Tl3NbTe2Se2 in Cmm2, no. 35, at 300 kelvin by ML-r2SCAN+rVV10 => lattice thermal conductivity at a crystallite size of 100 nm 0.33 W/mK
Ti3Ta2C5 in Aea2, no. 41 by ML-r2SCAN => phonon free energy at 600 K -14 meV per atom
Zn3P6O6N8 in P-3, no. 147, at 300 kelvin by ML-r2SCAN => anharmonic phonon line width in % of frequency (heat-capacity-weighted average) 1.4
NdCuTe2 in P-421m, no. 113 by ML-r2SCAN+rVV10 => ab-plane effective electron mass 0.4 m₀
Mg5Sr3 in Cmmm, no. 65 by ML-r2SCAN => free-carrier plasma energy without interband screening 4.2 eV
CuAg2US4 in P2/m by ML-r2SCAN => CB1–CB2 separation within the CBM spin channel 0.0 eV
PaZn6InCu6W in Immm by ML-r2SCAN => electronic density of states at the Fermi level N(EF) 0.41 per eV per atom
Na2S in P2/c, no. 13 by ML-r2SCAN => phonon free energy at 298 K -18 meV per atom
Cu2InAlSe3S in P1 by ML-r2SCAN => max. e31,f (clamped film) 0.17 C/m²
BeRu8 in I4/mmm, no. 139 by ML-r2SCAN => transport spin polarization Pt -1 %
YMn3Ni2 in Cmmm, no. 65 by ML-r2SCAN => phonon free energy at 1000 K -384 meV per atom
Nb2O5 in C2/c, no. 15, O-site N (N_O), defect formation energy minimized over growth conditions by ML-r2SCAN with HSE06 band edges (remark: further charges may be stable) => E_f(q = +2, EF = E_VBM) -1.3 eV